Estimates from a network trained on simulations

ML-r²SCAN+rVV10 predicts that C7H12N12O4S (space group P-1) has a predicted band gap Eg of 2.94 eV. ML-DFT-r2SCAN gives CaAu6Al (space group P4/mmm) a predicted band gap Eg of 0.00 eV. ML-r²SCAN+U gives CsInMo2O8 (space group Pm) a predicted band gap Eg of 4.20 eV. ML-r²SCAN+U predicts that BaAl2O3(O2) (space group P21/c) has a predicted band gap Eg of 4.26 eV. ML-DFT-r2SCAN gives NbIrTe (space group Pnma) a predicted band gap Eg of 0.00 eV. ML-DFT-r2SCAN gives Cu2AgZn3 (space group Immm) a predicted band gap Eg of 0.00 eV. ML-DFT-r2SCAN predicts that MgAgAl6 (space group Cmmm) has a predicted band gap Eg of 0.00 eV. ML-DFT-r2SCAN predicts that Bi8NbTa7O32 (space group P-1) has a predicted band gap Eg of 3.16 eV.